rhombohedral intermetallic EuRu2Sn2 (R3m) by ML-r2SCAN -> universal anisotropy index 0.36
YZr3Sb4 (R3) by ML-r2SCAN -> universal anisotropy index 0.53
MgIn4SnS8 (R3m) by ML-r²SCAN+rVV10 -> universal anisotropy index 2.23
rhombohedral Ti2SnMoP6O24 (R3) by ML-r²SCAN+U -> universal anisotropy index 0.90
tetragonal intermetallic MgAl20Ga19 (I4/mmm) by ML-r2SCAN -> universal anisotropy index 0.81
orthorhombic intermetallic TiNb6Fe (Amm2) by ML-r2SCAN -> universal anisotropy index 0.59
tetragonal intermetallic Ca5Cu2Cd (I4/mcm) by ML-r2SCAN -> universal anisotropy index 0.46
Pd3Pt6Zr (P-3m1) by ML-r2SCAN -> universal anisotropy index 0.63
Fe3Co3Ni3Mo2 (P4/mmm) by ML-r2SCAN -> universal anisotropy index 1.27
monoclinic Bi2Sr6AsN (P2_1/c) by ML-r²SCAN+rVV10 -> universal anisotropy index 0.273
monoclinic Ti2GeWN6 (Pc) by ML-r2SCAN -> universal anisotropy index 0.56
orthorhombic intermetallic LaMgInGa2 (Imm2) by ML-r2SCAN -> universal anisotropy index 0.30
orthorhombic lithium lanthanum germanide LiLaGe2 (Pnma) by ML-r2SCAN -> universal anisotropy index 0.31
tetragonal Sc3Ca9Sb6N4 (I4/mmm) by ML-r2SCAN -> universal anisotropy index 0.49
hexagonal potassium zinc fluoride KZnF3 (P622) by ML-r2SCAN -> universal anisotropy index 0.097
monoclinic intermetallic Ca2Ag3Sn2 (C2/m) by ML-r2SCAN -> universal anisotropy index 0.66
tetragonal intermetallic Co2In2Ga (I4_1md) by ML-r2SCAN -> universal anisotropy index 0.257
hexagonal Ca3MnGe3Sn2 (P-62m) by ML-r2SCAN -> universal anisotropy index 0.44
orthorhombic niobium nitride Nb2N (Pnma) by ML-r2SCAN -> universal anisotropy index 0.204
rhombohedral intermetallic La4MgZn2Al (R-3m) by ML-r2SCAN -> universal anisotropy index 1.42
monoclinic beryllium magnesium phosphide Be2Mg2P3 (C2/m) by ML-r²SCAN+rVV10 -> universal anisotropy index 0.57
tetragonal yttrium zinc gallium silicide YZn2GaSi (I4mm) by ML-r2SCAN -> universal anisotropy index 0.228
orthorhombic strontium calcium silicide SrCa2Si4 (Immm) by ML-r2SCAN -> universal anisotropy index 0.187
orthorhombic intermetallic Ca2CuIn (Pnma) by ML-r2SCAN -> universal anisotropy index 1.09